A fitted model's guesses for possibly hypothetical materials

| Formula | Symmetry | Functional | Remark | Highest phonon wavenumber at q = 0 (without LO–TO splitting) [1/cm] |
|---|---|---|---|---|
| orthorhombic HgBrCl | Pnma | ML-r2SCAN+rVV10 | without LO-TO splitting | 266 |
| orthorhombic indium molybdenum oxide (InMoO4) | Pnc2 | ML-DFT-r2SCAN | without LO-TO splitting | 801 |
| GaIrSe3 | P-3m1 | ML-DFT-r2SCAN | without LO-TO splitting | 282 |
| trigonal SeS2N2 | P-31m | ML-r2SCAN+rVV10 | without LO-TO splitting | 1809 |
| HgCd3Te4 | Pmn21 | ML-r2SCAN+rVV10 | without LO-TO splitting | 154 |
| monoclinic yttrium tungsten nitride (YWN3) | C2/c | ML-DFT-r2SCAN | without LO-TO splitting | 1029 |
| orthorhombic Rb4H4Br3Cl3F2 | Fmm2 | ML-r2SCANh | without LO-TO splitting | 2549 |
| EuPdIn | Pnma | ML-DFT-r2SCAN | without LO-TO splitting | 159 |